Surrogate-model predictions

estimated r2SCAN+rVV10 predicts that Cmcm TlI(111) on Pnnm FeAs2(010) has a work of separation of 0.5 J/m².
estimated r2SCAN+rVV10 gives an Ir₃Ge₇(100) (Im3̄m)/LaRh(010) (Cmcm) junction a work of separation of 2.3 J/m².
estimated r2SCAN+rVV10 predicts that Pm-3m SrMg(100) on I4/mcm Hf2Si(001) has a work of separation of 2.2 J/m².
estimated r2SCAN+rVV10 predicts that a V₃Ge(111) (Pm3̄n)/Ta₂GaC(0001) (P6₃/mmc) junction has a work of separation of 4.5 J/m².
estimated r2SCAN+rVV10 predicts that P63/mmc SrAgP(10-14) on Pm-3m Na3OCl(100) has a work of separation of 1 J/m².
estimated r2SCAN+rVV10 gives a Nb₂B₃(010) (Cmcm)/AuSn₄(110) (Ccce) junction a work of separation of 2.9 J/m².
estimated r2SCAN+rVV10 predicts that a tricalcium tungstate (010) (P2₁/c)/Ba₃As₂O₈(011̄2) (R3̄m) junction has a work of separation of 1.3 J/m².
estimated r2SCAN+rVV10 predicts that F-43m GaP(110) on Pm-3m TlBr(100) has a work of separation of 0.4 J/m².
estimated r2SCAN+rVV10 gives a FeAl₃Si₂(110) (Pbcn)/strontium chloride (111) (Fm3̄m) junction (remark: this method failed a lab check: work of separation) a work of separation of 0.4 J/m².
estimated r2SCAN+rVV10 predicts that Im-3m Li(110) on Fm-3m NbC(100) has a work of separation of 1.8 J/m².
estimated r2SCAN+rVV10 predicts that a copper diselenide (001) (Pnnm)/titanium aluminide (001) (P4/mmm) junction has a work of separation of 4.5 J/m².
estimated r2SCAN+rVV10 predicts that an Ir₃Si₄(100) (Pnma)/LaRu₂(100) (Fd3̄m) junction has a work of separation of 3.9 J/m².
estimated r2SCAN+rVV10 gives a LiTl(110) (Pm3̄m)/Nb₃B₄(001) (Immm) junction a work of separation of 2.3 J/m².
estimated r2SCAN+rVV10 gives an aluminum(110) (Fm3̄m)/beryllium telluride (111)B (F4̄3m) junction (remark: this method failed a lab check: work of separation) a work of separation of 1 J/m².
estimated r2SCAN+rVV10 gives a hafnium oxide (010) (Pbca)/bismuth vanadate (010) (C2/c) junction a work of separation of 2.4 J/m².
estimated r2SCAN+rVV10 gives a V₃S(100) (I4̄2m)/ThRh₃(100) (Pm3̄m) junction a work of separation of 4.6 J/m².
estimated r2SCAN+rVV10 predicts that a magnesium chloride (0001) (P3̄m1)/yttrium orthovanadate (100) (I4₁/amd) junction has a work of separation of 0.3 J/m².
estimated r2SCAN+rVV10 gives a MgPd(110) (Pm3̄m)/TmTl(110) (Pm3̄m) junction a work of separation of 2.2 J/m².
estimated r2SCAN+rVV10 gives Fm-3m NbC(100) on R-3m RbSmS2(11-20) (remark: this method failed a lab check: work of separation) a work of separation of 0.8 J/m².
estimated r2SCAN+rVV10 gives a SrSn(111) (Cmcm)/zirconium diboride (101̄1) (P6/mmm) junction a work of separation of 1.7 J/m².
estimated r2SCAN+rVV10 gives R-3c Fe2O3(10-11) on R-3m BaGeF6(01-12) a work of separation of 0.6 J/m².
estimated r2SCAN+rVV10 predicts that a SrSn(001) (Cmcm)/lanthanum(0001) (P6₃/mmc) junction has a work of separation of 1.5 J/m².
estimated r2SCAN+rVV10 gives a PtCoO₂(112̄0) (R3̄m)/Ba₂HfS₄(110) (I4/mmm) junction (remark: this method failed a lab check: work of separation) a work of separation of 1.5 J/m².
estimated r2SCAN+rVV10 gives Fm-3m Ir(111) on P21/m MoTe2(001) a work of separation of 1.6 J/m².